Estimates for ideal, clean interfaces

NbN(10-10) (P-6m2)/Mo3Ge(110) (Pm-3n) was studied in surrogate r2SCAN+rVV10, where its interfacial work of separation equals 3.53 J/m^2.